Surrogate-model predictions for possibly hypothetical materials (not simulated directly).

Within ML-DFT-r2SCAN, BaSi on F-terminated diamond(110) is found to have an interfacial energy γ of -5.01 J m⁻².